Values estimated by a neural network (not simulated directly):

Within ML-HSE06, Li8Sb2Se (space group Immm, orthorhombic) is found to have an electronic permittivity of 6.88. Within ML-r2SCAN+rVV10 with HSE06 band edges, PtTe/single-layer ZrNCl (remark: this method failed a lab check) is found to have an electron barrier of 0.29 eV. MgS0.0625Se0.9375/AlSb on InP(001) was studied in ML-HSE06 with spin–orbit coupling (remark: this method failed a lab check), where its electron barrier from the first layer into the second equals 0.10 eV. Within ML-r2SCAN+rVV10, RaNdCl5 (space group C2/c) is found to have a hole mass of 2.15 m_e. Within ML-r2SCAN+rVV10, CaSiSe3 (space group P21/c) is found to have an estimated band gap of 2.53 eV. Within ML-r2SCAN+rVV10, C9H8ClN9O6 (space group P-1, triclinic) is found to have a shear modulus of 6.6 GPa. CsFr3MgBr6 (space group R-3c, rhombohedral) was studied in ML-HSE06, where its estimated band gap equals 4.95 eV. Na7Np2InH4Cl14 (space group P-3m1, trigonal) was studied in ML-r2SCAN+rVV10, where its electron effective mass equals 30 electron masses.